Estimated by a model fitted to DFT

ML-predicted r2SCAN+rVV10 gives a R3̄m RbNdS₂(101̄4)/R3̄m RbSmSe₂(101̄4) junction a work of separation W_sep of 0.9 J/m2. ML-predicted r2SCAN+rVV10 gives R-3m LiPb(11-20) on Fd-3m YRh2(110) a work of separation W_sep of 2.2 J/m2. ML-predicted r2SCAN+rVV10 gives Cmcm YGe(010) on P-3m1 Ta2C(01-11) a work of separation W_sep of 3.1 J/m2. ML-predicted r2SCAN+rVV10 predicts that a Fd3̄m NdPt₂(111)/I4/mmm NbPd₃(001) junction has a work of separation W_sep of 3.7 J/m2. ML-predicted r2SCAN+rVV10 predicts that Fm-3m HoAs(100) on Pnma CaZrO3(010) (remark: this method failed a lab check: work of separation) has a work of separation W_sep of 1.8 J/m2. ML-predicted r2SCAN+rVV10 gives a Cmcm TiSi₂(001)/Fd3̄m Ge(111) junction (remark: this method failed a lab check: work of separation) a work of separation W_sep of 1.8 J/m2. ML-predicted r2SCAN+rVV10 predicts that a P4₂/mnm IrO₂(110)/Pnnm CaBr₂(100) junction (remark: this method failed a lab check: work of separation) has a work of separation W_sep of 1.2 J/m2. ML-predicted r2SCAN+rVV10 predicts that Pnma PtSi(011) on P63/mmc Ta4AlC3(0001) has a work of separation W_sep of 3.7 J/m2.